Every entry in this file is a machine-learned estimate of what the listed functional would return, not a calculated or measured result. Some random noise has been added.

Estimated best-site segregation energy (interface minus semiconductor interior) for a substitutional P atom at an interface site in the TaC/Ge(001) stack (remark: an idealized interface) (surrogate r2SCAN): -1.6 eV.
Property: segregation energy (dopant energy at the best interface site minus that inside the semiconductor); system: interstitial Au at the interface of PtAl2 on Si(110) (remark: an idealized interface); surrogate r2SCAN value: about -2.1 eV.
Note on substitutional Zn at the interface of Cr (bcc) on Si(111) (remark: an idealized interface): interface segregation energy (lowest-energy interface site minus semiconductor bulk site) with surrogate r2SCAN is -1.6 eV.
Property: segregation energy (final minus initial energy as the dopant leaves the semiconductor interior for the best interface site); system: a substitutional Mg atom at the interface of Si(001) with an overlayer of ScIn3 (relaxed from COD 1539387) (remark: an idealized interface); surrogate r2SCAN value: -2.91 eV.
Turning to the ScAg (relaxed from COD 1509537)/Si(110) interface with the Be_Si substitutional defect (remark: an idealized interface), the surrogate r2SCAN dopant segregation energy (best interface site relative to the semiconductor interior, negative if the interface is preferred) amounts to about -2.15 eV.
Checked the surrogate r2SCAN interfacial dopant segregation energy for the ErPt3/SiGe(001) heterointerface hosting one Li atom in an interstitial position (remark: an idealized interface) and got about -0.9 eV.
Surrogate r2SCAN predicts the segregation energy (negative when the best interface site is more stable than a site inside the semiconductor) for a single Ge atom replacing Si in the interfacial region of CaAl2/Si(001) (remark: an idealized interface) to be -0.4 eV.
Turning to In on a host lattice site at the plane of contact between RuO2 (rutile type) and Si(001) (remark: an idealized interface), the surrogate r2SCAN segregation energy (best interface site versus semiconductor bulk, negative values favour pile-up) amounts to about -1.71 eV.
As for the N-on-Si substitution at an interface site in the Rh2Ge/SiGe(001) stack (remark: an idealized interface), the segregation energy per atom (most stable interface position minus a position inside the semiconductor) with surrogate r2SCAN comes out at about -1.5 eV.
The interfacial segregation energy (energy at the preferred interface site, taking the semiconductor interior as zero) obtained with surrogate r2SCAN for the Sb-on-Ge substitution at the HfSi (FeB type)/Ge(110) interface (remark: an idealized interface) is -1.0 eV.
Q: What is the surrogate r2SCAN minimum segregation energy (interface minus semiconductor interior, at the most favourable site) for an interface between V3Pd and Si(111) containing interstitial Na (remark: an idealized interface)? A: about -1.73 eV.
The surrogate r2SCAN data give the segregation energy (best interface site versus semiconductor bulk, negative values favour pile-up) for interstitial Na at the interface between amorphous La2O3 and Ge(001) (remark: an idealized interface; a learned potential made the glass) as about -2.89 eV.
For a system consisting of an extra Cr atom between lattice sites located at the Si(110)/Pt2Si boundary (remark: an idealized interface), the surrogate r2SCAN interfacial segregation energy (energy at the preferred interface site, taking the semiconductor interior as zero) is -1.5 eV.
For a substitutional As atom at the Si(001) face beneath a layer of PdGe (remark: an idealized interface), the interface segregation energy expected from surrogate r2SCAN is about -0.27 eV.
In this work, the interface segregation energy for the Ni interstitial at the interface between Be and Ge(110) (remark: an idealized interface) at the surrogate r2SCAN level is -1.72 eV.
The table lists the surrogate r2SCAN interfacial segregation energy for an interface between Nb3Ge (A15) and Si(111) containing the F interstitial (remark: an idealized interface) as -1.90 eV.
Using surrogate r2SCAN, we find that the dopant segregation energy (best interface site relative to the semiconductor interior, negative if the interface is preferred) for substitutional Bi at the plane of contact between AuGa and SiGe(001) (remark: an idealized interface) is -1.9 eV.
